Estimates, from a fitted model

For each compound: ML-estimated energy gap [eV]; ML-estimated modulus of elasticity [gigapascals]
AgKHgSiSe4 1.9, 31.0
CsSnB3O7 4.7, 87
lithium silver gallium selenide (Li0.6Ag0.4GaSe2) 2.4, 51
Ba2InTa0.96Nb0.04O6 4.1, 218
rubidium lithium oxide (Rb0.6Li0.4O2) 1.8, 29.2
NaIn(ClO3)4 6.1, 27.1
bismuth chromium oxide (Bi2CrO6) 1.7, 74
Gd(AlO2)3 6.8, 248
Ga1.8Cu0.2S2.65 2.6, 67
Cu2ZnSn0.8Ge0.2S4 1.6, 81
Ag2BI5 3.1, 14.6
rhombohedral TiCdW0.0252Mo0.0028O3 [R-3] 3.7, 166
Rb3ZnBr2Cl3 5.8, 18.9
Ba0.95Zr0.05O 3.9, 92
PbTe0.3825O0.0675Se0.35S0.2 0.38, 62
TlGaTe1.4Se0.6 1.0, 36.6
Mg3SnAsI7 1.9, 27.6
LiEuVSb3O12 3.0, 148
lithium cesium zinc fluoride (Li1.9Cs0.1ZnF4) 8.2, 67
orthorhombic La5Dy2S9I3 [Pbcm] 2.5, 71
Cu2MnGeS3.96Se0.04 2.2, 73
sodium lanthanum silver chloride (NaLaAg2Cl6) 4.2, 24.9
gallium indium mercury sulfide (Ga1.9In0.1HgS4) 2.9, 59
CaGeV2O8 2.9, 112